Machine-learning estimates, not calculations

Q: What does surrogate HSE06 give for Nb on Hf's site next to Ta on Hf's site in monoclinic HfO2 in P21/c (remark: shallow levels aren't counted)?
A: The transition level ε(2-/-) measured down from the CBM is 0.31 eV.